Machine-learning estimates, not calculations

ML-predicted r2SCAN+rVV10 predicts that Cu(111) (Fm-3m) deposited on TmMg(110) (Pm-3m) has a work per unit area to separate the interface into two free surfaces of 3 J/m2.

ML-predicted r2SCAN+rVV10 predicts that Sr4P2O(101) (I4/mmm) deposited on ZrO2(110) (P2_1/c) has a work per unit area to separate the interface into two free surfaces of 1.5 J/m2.

ML-predicted r2SCAN+rVV10 predicts that PtSn2(111) (Fm-3m) deposited on YPd3(100) (Pm-3m) has a work per unit area to separate the interface into two free surfaces of 2.5 J/m2.